These calculated values have been blurred a little, so none is exact.

Here the change in electron barrier height (ΔΦB,n) for the Ge-site B impurity in an a-Ti0.50(Si,Ge)0.50 film contacting Si0.5Ge0.5 (site 3 of sample 3, coordination shell of 5 Ti and 2 Ge) is given by approximate r2SCAN (Ansatz, on VASP's structure) as -0.11 eV.
The short answer is that the approximate r2SCAN (VASP, relaxed) change in electron barrier height (ΔΦB,n) for substitutional As on Ge site 4, coordinated by 2 Ti, 2 Ge and 1 Si, in atomic layer 2 of the Si0.5Ge0.5/amorphous Ti0.50(Si,Ge)0.50 interface (sample 10) is about -0.2 eV.
Our approximate r2SCAN (VASP, relaxed, cells: 2) estimate of the change in electron barrier height (ΔΦB,n) for the As impurity occupying Si site 8 in the amorphous Ti0.50Si0.50 contact film on Si (sample 1, neighbouring atoms: 7 Ti and 1 Si) is 0.0 eV.
According to approximate r2SCAN (Ansatz, unrelaxed), the change in electron barrier height (ΔΦB,n) for B for Ge in plane 2 (site 3, with 1 Ge and 3 Si as neighbours) at a contact of amorphous Ti0.33(Si,Ge)0.67 on Si0.5Ge0.5, sample 1 equals about 0.6 eV.
For the change in electron barrier height (ΔΦB,n) of P for Si in plane 4 (site 1, with 4 Si as neighbours) at a contact of amorphous Zr0.50Si0.50 on Si, sample 3, approximate r2SCAN (VASP, relaxed) yields about -0.64 eV.
The approximate r2SCAN (Ansatz, on VASP's structure, spin orbit: False) prediction for the change in electron barrier height (ΔΦB,n) of the In-doped a-Ti0.33Si0.67/Si contact (sample 2, dopant on Si site 1 in plane 4, with 4 Si neighbors) is about 0.5 eV.
Going by approximate r2SCAN (VASP, relaxed), the change in electron barrier height (ΔΦB,n) for sulfur replacing germanium at site 1 (surrounded by 1 Ti and 4 Ge) in atomic plane 1 of sample 1 of an amorphous Ti0.50Ge0.50 contact on germanium should be about -0.12 eV.
[approximate HSE06 with spin–orbit coupling] The change in electron barrier height (ΔΦB,n) for the As dopant occupying the Ge position surrounded by 4 Ti and 2 Si within amorphous Ti0.33(Si,Ge)0.67 in contact with Si0.5Ge0.5 (site 3 of sample 3) is 0.0 eV.
The approximate r2SCAN (Ansatz, on VASP's structure) number for the change in electron barrier height (ΔΦB,n) of the S impurity occupying Ge site 7 in the amorphous Ti0.50Ge0.50 contact film on Ge (sample 2, neighbouring atoms: 4 Ti and 1 Ge) is about 0.12 eV.
Question: For Se for Si in plane 5 (site 3, with 1 Ge and 3 Si as neighbours) at a contact of amorphous Ti0.50(Si,Ge)0.50 on Si0.5Ge0.5, wide sample 3, what is the change in electron barrier height (ΔΦB,n) in approximate HSE06 with spin–orbit coupling? Answer: -0.66 eV.
With approximate HSE06 (VASP, unrelaxed, k points: 2, spin orbit: False), the change in electron barrier height (ΔΦB,n) for In_Ge at the a-Ti0.50(Si,Ge)0.50/Si0.5Ge0.5 contact (plane 4, site 3, 2 Ge + 2 Si neighbours, sample 10) is about 0.6 eV.
For the change in electron barrier height (ΔΦB,n) of antimony replacing silicon at site 2 (surrounded by 1 Ge and 3 Si) in atomic layer 3 of sample 4 of an amorphous Ti0.33(Si,Ge)0.67 contact on Si0.5Ge0.5, approximate HSE06 with spin–orbit coupling yields -0.54 eV.
